Q: What does ML-DFT (r2SCAN) give for LaScSn$_3$ [Pm]?
A: The ε″(633 nm) is 22.8.

Task: estimate the ML-DFT (r2SCAN) result for TbRh3Sn2 [Fd-3m].
Answer: ε″(633 nm) 19.1

Q: What does ML-DFT (r2SCAN) give for LaMgAu4In2 [R-3m]?
A: The ε″(633 nm) is 17.2.

Q: What does ML-DFT (r2SCAN) give for PaCo$_2$ [P4/nmm]?
A: The ε″(633 nm) is 35.3.